Estimates, from a fitted model

Columns: ML-estimated Debye temperature [K]; ML-estimated modulus of rigidity [gigapascals]; ML-estimated Young's modulus [GPa]; ML-estimated modulus of compression [GPa]
LaIrF2: 240 39 103 108
BaSi3As: 330 36 87 57
Sn0.94Bi1.06Pt: 210 38 106 107
Dy2Si4Au3: 300 53 140 123
ZrMoMn: 330 59 162 169
CsAl7Se11: 220 17 41.7 28.5
SrCu2P2 (I4/mmm): 340 45 117 80
ScRhGe3: 320 48 129 113
Ba2Cu5O6: 290 33 87 69
SrRhGe3: 270 35 95 82
Sr2MnFe2As1.9P0.1O2 (I4/mmm): 280 46 114 73
YH6S2BrO9: 310 13 33.7 29.1
Ta3Cu4Ge2: 320 80 224 183
Mn3Fe0.1Pd1.9: 330 54 144 107
Ba5In4Sb5: 170 19 47.9 33.6
OTe13: 150 15 39.4 21.0